## SmAlSF4 (P63/mmc)
ML-r²SCAN shifted to the HSE06 gap with spin–orbit coupling results
absorption threshold for vertical transitions at α = 10 μm⁻¹: 5.11 eV

## Ba2Fe3O3Te2 (Pbam), 300 K
ML-r2SCAN results
percentage contribution of tunneling to thermal conductivity: 13.1